Predictions of a model fitted to DFT for real and hypothetical materials (not first-principles results)

| Crystal | Symmetry | Functional | R(450 nm) [%] |
|---|---|---|---|
| orthorhombic Nb2BN | Cmcm | ML-r2SCAN meta-GGA | 48.9 |
| tetragonal Zr6ZnSb | P4/mmm | ML-r2SCAN meta-GGA | 52.9 |
| tetragonal Ba16Mg5Ag5Au2 | I-4 | ML-r2SCAN meta-GGA | 46.1 |
| tetragonal RuFe4 | P4/mmm | ML-r2SCAN meta-GGA | 55.6 |
| monoclinic AgCu2Zn6 | C2/m | ML-r2SCAN meta-GGA | 70.1 |
| La6SnAs2S3 | C2/m | ML-r²SCAN+rVV10 | 28.7 |
| orthorhombic Li5Sc6Pd3Pt5 | Immm | ML-r2SCAN meta-GGA | 41.4 |
| monoclinic Ni7P3 | C2/m | ML-r2SCAN meta-GGA | 46.8 |
| Pt2Ti5N4 | I4/mmm | ML-r2SCAN meta-GGA | 45.3 |
| Pd2PtCu5 | I4/mmm | ML-r2SCAN meta-GGA | 56.7 |
| orthorhombic Ba2Pt2Zn | Immm | ML-r2SCAN meta-GGA | 40.1 |
| La2Ni2GeSi | P4mm | ML-r2SCAN meta-GGA | 44.4 |